| Crystal | Space group | Functional | Isotopically pure average lattice thermal conductivity at room temperature (r2SCAN, BTE) [W/(m K)] |
|---|---|---|---|
| Mg2GaAlO2S2 | C2 | ML-r2SCAN meta-GGA | 6 |